Within ML-HSE06 with spin–orbit coupling, In0.25Al0.75As/In0.0625Al0.25Ga0.6875P on AlAs0.625P0.375(110) (remark: this method failed a lab check) is found to have a hole barrier from the first layer into the second of 0.34 eV.

Within ML-HSE06 with spin–orbit coupling, the interface of MgSTe (37.5% Te) with InGaAs (75% In), coherently strained to (001)-oriented In$_{0.0625}$Al$_{0.9375}$Sb (remark: this method failed a lab check) is found to have a hole barrier from the first layer into the second of -1.01 eV.

Within ML-HSE06 with spin–orbit coupling, the interface of AlGaN (56.25% Al) with InGaN (12.5% In), coherently strained to (10$\bar{1}$0)-oriented GaN (remark: this method failed a lab check) is found to have a hole barrier from the first layer into the second of -0.46 eV.

Within ML-HSE06 with spin–orbit coupling, In0.5Ga0.5As/In0.5625Al0.1875Ga0.25As0.8125P0.1875 on InP(001) (remark: this method failed a lab check) is found to have a hole barrier from the first layer into the second of 0.17 eV.

Within ML-HSE06 with spin–orbit coupling, the interface of In$_{0.25}$Al$_{0.6875}$Ga$_{0.0625}$N with GaN, coherently strained to (0001)-oriented GaN (remark: this method failed a lab check) is found to have a hole barrier from the first layer into the second of -0.15 eV.

the interface of InGaAs (31.25% In) with AlAsP (43.75% P), coherently strained to (001)-oriented InP was studied in ML-HSE06 with spin–orbit coupling (remark: this method failed a lab check), where its hole barrier from the first layer into the second equals 0.54 eV.

the interface of GaAsSb (25% Sb) with Ge, coherently strained to (001)-oriented GaAs was studied in ML-HSE06 with spin–orbit coupling (remark: this method failed a lab check), where its hole barrier from the first layer into the second equals -0.20 eV.

the interface of In$_{0.375}$Ga$_{0.625}$As$_{0.75}$P$_{0.25}$ with InAsP (43.75% P), coherently strained to (001)-oriented In$_{0.25}$Ga$_{0.75}$As was studied in ML-HSE06 with spin–orbit coupling (remark: this method failed a lab check), where its hole barrier from the first layer into the second equals -0.08 eV.